Calculated results with some random noise added

Compound  Space group  Case  Theory  Remark  Result
fluorite-type CoSi2  -  migration of the Sn_{Co}–V_{Co} pair  approximate r2SCAN  In r2SCAN the search met a form with two or more host atoms on other elements' sites, 1.5 eV under the path's top  migration barrier for 3D diffusion 2.94 eV
garnet Al5Y3O12  -  migration of the Fe interstitial, q=+3, unpaired electrons: 5  approximate r2SCAN  -  migration barrier for 3D diffusion 0.68 eV
CaF2  Fm-3m  vanadium migration by the interstitial mechanism, fluorite-type, charge +3, unpaired electrons: 2  approximate r2SCAN  r2SCAN's barrier changed by -0.44 eV from the smaller supercell to the larger, so it may not be converged in the cell's size  migration barrier for 3D diffusion 1.99 eV
CdTe  -  migration of the Ru interstitial, q=+2, unpaired electrons: 4  approximate r2SCAN  The search reached its limit of time before it had tried every likely hop, so a lower path is likelier than usual  migration barrier for 3D diffusion 0.53 eV
rutile SnO2  -  migration of the As interstitial, q=+3  approximate r2SCAN  r2SCAN's barrier changed by -0.36 eV from the smaller supercell to the larger, so it may not be converged in the cell's size  migration barrier for 3D diffusion 1.47 eV
bixbyite Sc2O3  -  migration of the Cl_{O}–V_{O} pair, q=+1  approximate r2SCAN  At the lowest form or the saddle a carrier is only weakly bound, and spreads over much of the supercell  migration barrier for 3D diffusion 2.79 eV
ZnO  -  migration of the Ag interstitial, q=+1  approximate HSE06  -  migration barrier in the (0 0 1) plane 0.69 eV
α-quartz GeO2  -  migration of the Al interstitial, q=+1  approximate HSE06  -  migration barrier for 3D diffusion 2.17 eV
zinc-blende ZnS  -  migration of the Sb interstitial, q=+1  approximate HSE06  -  migration barrier for 3D diffusion 1.04 eV
HfSiO4  I41/amd  Cl migration by the interstitial mechanism, zircon-type, charge +1  approximate r2SCAN  The lowest form's or the saddle's largest moves, in the smaller cell and then in HSE06, add up to over 0.8 Å, so HSE06's value is less sure  energy barrier for migration along [0 0 1] 0.24 eV
Ir  -  migration of the Re_{Ir}–V_{Ir} pair  approximate r2SCAN  -  migration barrier for 3D diffusion 3.25 eV
tetragonal TiSrO3  -  migration of the As interstitial, q=+3  approximate r2SCAN  At the highest saddle the closed shell isn't the lowest electronic state  migration barrier for 3D diffusion 1.55 eV
β-Si3N4  -  migration of the C_{N}–V_{N} pair, q=0  approximate HSE06  In r2SCAN a form with the empty site further from the guest, or the host further rearranged, lies up to 0.4 eV below the lowest compact form; The program warned of excitonic_instability at the lowest form or on the highest hop, so an electronic state may not be the lowest; At the highest saddle the closed shell isn't the lowest electronic state  migration energy along at least the [0 0 1] direction 5.31 eV
WSe2  P63/mmc  In migration by the interstitial mechanism, bulk 2H, charge +1  approximate HSE06  r2SCAN's barrier changed by -0.24 eV from the smaller supercell to the larger, so it may not be converged in the cell's size  migration barrier in the (0 0 1) plane 1.49 eV
θ-Al2O3  -  migration of the P interstitial, q=-1  approximate HSE06  The lowest form's or the saddle's largest moves, in the smaller cell and then in HSE06, add up to over 0.8 Å, so HSE06's value is less sure  energy barrier for migration along [0 1 0] 0.48 eV
ZnSe  -  migration of the Cd_{Zn}–V_{Zn} pair, q=-2  approximate r2SCAN  -  migration barrier for 3D diffusion 1.64 eV